Estimates, from a fitted model

# ML-estimated volume per atom [Å³]; ML-estimated thermal conductivity [W m⁻¹ K⁻¹]; ML-estimated enthalpy of formation [eV/atom]
Rb3N2P3H2O13: 14.59, 1.2, -1.79
YbCdSi: 21.5, 3.0, -0.51
Zn2Eu2MnPtO8: 12.26, 3.0, -2.20
CuNiSF: 12.92, 3.2, -1.03
Na2LaH8P4N11: 10.89, 2.0, -0.66
La3YW4O14: 13.13, 2.6, -2.90
CaBPtO: 13.81, 6.8, -1.82
ReLi5C5ClPO4: 13.37, 2.5, -1.23